Machine-learning estimates, not calculations

1. HfO2 in Pca21, No. 29, W_Hf–Sc_Hf center: ML-estimated hybrid DFT (HSE06) association energy for (Sc_Hf–W_Hf)^-4 formed from Sc_Hf^-1 + W_Hf^-3 (> 0 is attractive) -0.29 eV